formula; symmetry; system; functional; remark; result
BaGa(BO₃)F₂; P6₃/m, #176; S substitutional on F (S_{F}); ML-HSE06; further charges may be stable; (0/1−) level relative to the valence band maximum 3.02 eV
a-Si₀.₄₉Zn₀.₄₅Sn₀.₀₆O₁.₅₅; -; -; ML-r2SCAN+rVV10; a learned potential made the glass; formation energy per atom -2.38 eV atom⁻¹
AgZn₂AlO₄(001) slab; I4̄2m, #121; from the bulk band edges; ML-HSE06; -; valence band maximum below the vacuum level 6.14 eV
BiOF(001) slab; P4/nmm, #129; -; ML-r2SCAN+rVV10; -; surface energy per unit area 0.44 J/m²